Estimated by a model fitted to DFT

When H at a site normally held by Si paired with the P-on-Si substitution at nearest-neighbour distance in 4H-SiC is calculated with estimated HSE06, the binding energy (positive if they attract) (H_Si(-3) + P_Si(+1) → H_Si–P_Si(-2)) is 1.48 eV. We ran ML-HSE06 on the Zr_Hf-Ni_i complex in monoclinic HfO2 and found that its equilibrium binding energy at the host's own trapped hole's level is 0 eV. When the S_N-V_Ga complex in wurtzite GaN in P63mc is calculated with estimated HSE06, the binding energy of the pair in charge state -2 is 2.9 eV.